These calculated values have been blurred a little, so none is exact

* monoclinic HfO2, complex of Lu substituting for Hf and a Mg_Hf substitution: approximate HSE06 (remark: the host may rearrange around Lu_Hf–Mg_Hf(-1)) fixed-charge binding energy for Lu_Hf(-1) + Mg_Hf(0) → Lu_Hf–Mg_Hf(-1) 0.07 eV